Estimated by a model fitted to DFT

beta-gallium sesquioxide in C2/m, no. 12, (Si$_{\mathrm{Ga}}$ + Si$_{\mathrm{O}}$) complex / surrogate HSE06 / binding energy (positive if they attract) (between neutral defects) 1.33 eV
4H-carborundum in P6$_{3}$mc, no. 186, tungsten hopping between interstitial positions, q = +2 / ML-estimated HSE06 / migration barrier 2.54 eV
orthorhombic nickel monosilicide in Pnma, no. 62, nickel-vacancy-assisted migration of nickel-site arsenic / ML-predicted r2SCAN / migration barrier 2.33 eV
fluorite-type nickel disilicide in Fm-3m, no. 225, silicon-vacancy-assisted migration of silicon-site sulfur / surrogate r2SCAN / migration barrier 1.49 eV
zinc-blende SiGe, (F$_{\mathrm{Ge}}$ + P$_{\mathrm{Si}}$) complex, ordered alloy / ML-HSE06 (remark: shallow levels aren't counted) / transition level above valence band (0/-1) 1.01 eV
hexagonal La2O3 in P-3m1, C on La's site next to C on La's site / surrogate HSE06 (remark: shallow levels aren't counted) / transition level above valence band (-4/-6) 4.58 eV
wurtzite ZnO in P63mc, N on O's site next to Sb on Zn's site / ML-HSE06 (remark: shallow levels aren't counted) / transition level above valence band (+1/0) 2.35 eV
θ-aluminum(III) oxide in C2/m, no. 12, cadmium hopping between interstitial positions, q = 0 / ML-estimated r2SCAN / migration barrier 0.6 eV
diamond cubic elemental silicon in Fd-3m, no. 227, (Ca$_{\mathrm{Si}}$ + Pd$_{\mathrm{Si}}$) complex / ML-HSE06 / binding energy (positive if they attract) (Ca_Si(0) + Pd_Si(0) → Ca_Si–Pd_Si(0)) 1.87 eV
m-zirconium(IV) oxide, (Be$_{\mathrm{Zr}}$ + Ca$_{\mathrm{Zr}}$) complex / ML-estimated HSE06 / binding energy (positive if they attract) (Fermi level at the host's own trapped hole's level) 1.34 eV
β-Si3N4 in P63/m, C on N's site next to K on Si's site / ML-HSE06 / binding energy (positive if they attract) (C_N(0) + K_Si(0) → C_N–K_Si(0)) 2.54 eV
wurtzite gallium mononitride, (Cd$_{\mathrm{Ga}}$ + Ta$_{\mathrm{Ga}}$) complex / surrogate HSE06 / binding energy (positive if they attract) (Cd_Ga(-1) + Ta_Ga(+2) → Cd_Ga–Ta_Ga(+1)) 1.1 eV